Machine-learning estimates, not calculations

ML-predicted r2SCAN+rVV10 gives orthorhombic GeAsSe (001) on top of cubic SrSe (100) a work of separation of 0.3 J/m².
ML-predicted r2SCAN+rVV10 gives fcc Cu (111) on top of cubic RhSi (110) a work of separation of 3.08 J/m².